Task: estimate the ML-HSE06 + spin-orbit coupling result for Al0.1875Ga0.8125Sb/InP0.8125Sb0.1875 on GaAs(001) (remark: this method failed a lab check).
Answer: electron barrier from the first layer into the second -0.36 eV